Within ML-r²SCAN, Ga2TeSe4 (P-31m) is found to have a predicted band gap of 1.3 eV.

Ba₆Ru₅ (C2/m, monoclinic) was studied in ML-r²SCAN, where its predicted band gap equals 0.0 eV.

Within ML-r²SCAN, La₃RhCu₃ (Pnma, orthorhombic) is found to have a predicted band gap of 0.0 eV.

Within ML-r²SCAN, Sn14ZnGe (Amm2) is found to have a predicted band gap of 0.0 eV.